Crystal  Space group  System  Theory  Result
NbCrAs  Pnma, orthorhombic  single Cr ↔ Nb site swap, charge: 0  ML-r2SCAN  energy to exchange two nearby atoms 1.4 eV
BaZnCdAsF3  P3m1, trigonal  -  ML-r2SCAN  static dielectric constant 15
orthorhombic CaSc2O4(001) on top of trigonal Te(10-10)  -  -  ML-r²SCAN+rVV10 with HSE06 band edges  valence offset (film less substrate) -2.3 eV
UPo  Fm-3m, cubic  -  ML-r²SCAN+rVV10, quasi-harmonic to first order  mean linear thermal expansion at 300 K by r2SCAN 11 10⁻⁶/K